README: all listed values are machine-learned estimates of what the stated method would give and should not be cited as calculations or measurements. Some random noise has been added.

In the case of one Ta atom in an interstitial position at the HfSn (relaxed from COD 2310242)/Ge(001) interface (remark: an idealized interface), the segregation energy (best interface site versus semiconductor bulk, negative values favour pile-up) from ML-r2SCAN is about -3.7 eV.
Here the dopant segregation energy (positive if the dopant prefers the semiconductor interior to every interface site) for the Fe interstitial where amorphous Al0.6Nd0.4O1.5 meets Si(001) (remark: an idealized interface; a learned potential made the glass) is given by ML-r2SCAN as -0.2 eV.
If you need the segregation energy (final minus initial energy as the dopant leaves the semiconductor interior for the best interface site) for a single Te atom replacing Si at the TaMoN/Si(001) interface (remark: an idealized interface), ML-r2SCAN gives -2.1 eV.
For Ga substituting for Ge at the interface of Ge(001) with an overlayer of amorphous Ti0.8Zr0.2O2 (remark: an idealized interface; a learned potential made the glass), the ML-r2SCAN interface segregation energy is -0.3 eV.
According to ML-r2SCAN, the segregation energy (dopant energy at the best interface site minus that inside the semiconductor) for the Cl_i defect at the Si(001) face beneath a layer of ScB12 (remark: an idealized interface) equals -4.3 eV.
Method: ML-r2SCAN; property: segregation energy (dopant energy at the best interface site minus that inside the semiconductor); structure: the Pd_i defect at the boundary between Si(111) and a film of Yb (remark: an idealized interface); value: -3.1 eV.
Note that the ML-r2SCAN solute segregation energy (energy with the dopant at its preferred interface site less that with it in the semiconductor) for an interface between W and Si(110) containing interstitial Cu (remark: an idealized interface) is about -1.22 eV.
